Machine-learning estimates, not calculations

{"compound": "P21212 Pd7Se4(100) on Pbcn Rh2O3(100)", "method": "ML-r²SCAN+rVV10", "remark": "this method failed a lab check: work of separation", "work of separation [J/m²]": 1.91}
{"compound": "α-Co₂Si(100)/α-Ti₂Se(100) stack", "method": "ML-r²SCAN+rVV10", "work of separation [J/m²]": 4.43}
{"compound": "P63/mmc Pt2B(0001) on I-42d CuInSe2(103)", "method": "ML-r²SCAN+rVV10", "remark": "this method failed a lab check: work of separation", "work of separation [J/m²]": 1.98}
{"compound": "hexagonal PtSb(101̄0)/lorándite TlAsS₂(001) stack", "method": "ML-r²SCAN+rVV10", "remark": "this method failed a lab check: work of separation", "work of separation [J/m²]": 0.41}